Estimates, from a fitted model

For each compound: ML-estimated ΔH_f [eV/atom]; ML-estimated mean atomic volume [Å^3]; ML-estimated rigidity [GPa]; ML-estimated indentation hardness [GPa]
Ca3CrI9 -1.44 38.7 8.0 0.97
P3Sc4 -1.49 18.85 54 7.6
K3EuCuI2Cl6 -1.82 30.4 7.9 1.01
Fe2S2.9W0.1O19.75H15.5 -1.27 9.50 17.2 1.98
ScS3 -1.51 19.56 27.8 3.32
K2HfO3 -2.83 17.56 27.4 3.14
Fe1.58Cr0.42O3 -1.84 10.19 76 9.2
NaZnN -0.23 12.94 53 5.2